Neural-network predictions for possibly hypothetical materials.

Crystal & Functional & Remark & Dens. [g/cm3] \\
\hline
Se0.69Si0.16Ga0.15 glass & ML-r²SCAN+rVV10 & a learned potential made the glass & 3.91 \\
amorphous Ge16Si51Te33 & ML-r²SCAN+rVV10 & a learned potential made the glass & 4.14 \\